Crystal & Symmetry & System & Functional & Remark & Result \\
\hline
orthorhombic Y$_{3}$O$_{4}$Br & #63 & Cl at the O position, under the most favorable growth conditions for the defect & ML-r2SCAN with HSE06 band edges & further charges may be stable & defect formation energy E^f for a mid-gap Fermi level -0.6 eV \\
trigonal titanium disulfide (TiS$_{2}$) & #164 & Ta at the Ti position, under the most favorable growth conditions for the defect & ML-r2SCAN+rVV10 with HSE06 band edges & further charges may be stable & defect formation energy E^f for a mid-gap Fermi level 0.0 eV \\
orthorhombic BaSi$_{2}$O$_{2}$N$_{2}$ & #60 & Pd at the Si position, under the most favorable growth conditions for the defect & ML-r2SCAN with HSE06 band edges & further charges may be stable & defect formation energy E^f for a mid-gap Fermi level 6.4 eV \\
hexagonal yttrium nitride (YN) & #186 & O at the N position, under the most favorable growth conditions for the defect & ML-r2SCAN with HSE06 band edges & further charges may be stable & defect formation energy E^f for a mid-gap Fermi level -0.9 eV \\
monoclinic K$_{2}$TlIn$_{3}$O$_{6}$ (potassium thallium indium oxide) & #12 & Tb at the In position & an ML model of the study of a defect (r2SCAN, against HSE06's band edges) & further charges may be stable & defect formation energy at mid-gap under the most favorable growth conditions 0.2 eV \\
tetragonal lutetium orthovanadate (LuVO$_{4}$) & #88 & Mg at the Lu position, under the most favorable growth conditions for the defect & ML-r2SCAN with HSE06 band edges & further charges may be stable & defect formation energy E^f for a mid-gap Fermi level 1.1 eV \\
rhombohedral MgLiO$_{2}$ (magnesium lithium oxide) & #166 & Mg vacancy, under the most favorable growth conditions for the defect & ML-r2SCAN with HSE06 band edges & further charges may be stable & defect formation energy E^f for a mid-gap Fermi level 0.3 eV \\
Ca2Ta2O7 & C2/m & interstitial Ca, in the growth that favours it most & ML-r2SCAN with HSE06 band edges & further charges may be stable & defect formation energy E^f for a mid-gap Fermi level -0.2 eV \\
orthorhombic In$_{4}$SeS$_{5}$ & #59 & In antisite on the Se site, under the most favorable growth conditions for the defect & ML-r2SCAN+rVV10 with HSE06 band edges & further charges may be stable & defect formation energy E^f for a mid-gap Fermi level 0.1 eV \\
rhombohedral CdAlAsSe & #160 & Si at the Al position, under the most favorable growth conditions for the defect & ML-r2SCAN+rVV10 with HSE06 band edges & further charges may be stable & defect formation energy E^f for a mid-gap Fermi level 0.4 eV \\
rhombohedral HgIn$_{4}$P$_{4}$S & #160 & Gd at the Hg position, under the most favorable growth conditions for the defect & ML-r2SCAN+rVV10 with HSE06 band edges & further charges may be stable & defect formation energy E^f for a mid-gap Fermi level 1.1 eV \\
trigonal lanthanum oxide (La$_{2}$O$_{3}$) & #164 & Y at the La position, under the most favorable growth conditions for the defect & ML-r2SCAN with HSE06 band edges & further charges may be stable & defect formation energy E^f for a mid-gap Fermi level 0.4 eV \\
Cd4SeS3 & Pmn21 & interstitial Ni & an ML model of the study of a defect (r2SCAN, against HSE06's band edges) & further charges may be stable & defect formation energy at mid-gap under the most favorable growth conditions 1.3 eV \\
rhombohedral AgBiP$_{2}$Se$_{6}$ & #148 & F at the Se position, under the most favorable growth conditions for the defect & ML-r2SCAN+rVV10 with HSE06 band edges & further charges may be stable & defect formation energy E^f for a mid-gap Fermi level 1.0 eV \\
orthorhombic C$_{4}$TeS$_{3}$ & #33 & Zn interstitial defect, under the most favorable growth conditions for the defect & ML-r2SCAN+rVV10 with HSE06 band edges & further charges may be stable & defect formation energy E^f for a mid-gap Fermi level 2.7 eV \\
rhombohedral Ge$_{8}$Te$_{7}$Se & #160 & Cu at the Ge position, under the most favorable growth conditions for the defect & ML-r2SCAN+rVV10 with HSE06 band edges & further charges may be stable & defect formation energy E^f for a mid-gap Fermi level -0.2 eV \\
tetragonal Zn$_{3}$BeSe$_{4}$ (zinc beryllium selenide) & #121 & Zn antisite on the Be site, under the most favorable growth conditions for the defect & ML-r2SCAN with HSE06 band edges & further charges may be stable & defect formation energy E^f for a mid-gap Fermi level 0.0 eV \\
cubic ScNiSb (scandium nickel antimonide) & #216 & N interstitial defect, under the most favorable growth conditions for the defect & ML-r2SCAN with HSE06 band edges & further charges may be stable & defect formation energy E^f for a mid-gap Fermi level 3.7 eV \\
monoclinic BaGa$_{2}$Ge$_{2}$O$_{8}$ & #14 & P interstitial defect, under the most favorable growth conditions for the defect & ML-r2SCAN with HSE06 band edges & further charges may be stable & defect formation energy E^f for a mid-gap Fermi level 2.9 eV \\
orthorhombic Mg$_{3}$Al$_{4}$GaSb$_{7}$As$_{4}$ & #60 & Al antisite on the Ga site, under the most favorable growth conditions for the defect & ML-r2SCAN+rVV10 with HSE06 band edges & further charges may be stable & defect formation energy E^f for a mid-gap Fermi level 0.0 eV \\
cubic ZrRhSb (zirconium rhodium antimonide) & #216 & Se at the Sb position, under the most favorable growth conditions for the defect & ML-r2SCAN with HSE06 band edges & further charges may be stable & defect formation energy E^f for a mid-gap Fermi level 1.0 eV \\
ZnGeO3 & R3c & Sn on Zn's site, in the growth that favours it most & ML-r2SCAN with HSE06 band edges & further charges may be stable & defect formation energy E^f for a mid-gap Fermi level -1.5 eV \\
monoclinic Zn$_{2}$Sn$_{2}$AsP$_{3}$ & #5 & Li at the Zn position, under the most favorable growth conditions for the defect & ML-r2SCAN with HSE06 band edges & further charges may be stable & defect formation energy E^f for a mid-gap Fermi level 0.4 eV \\
Sr3Al2F12 & Pnnm & Hf on Al's site, in the growth that favours it most & ML-r2SCAN with HSE06 band edges & further charges may be stable & defect formation energy E^f for a mid-gap Fermi level -1.0 eV \\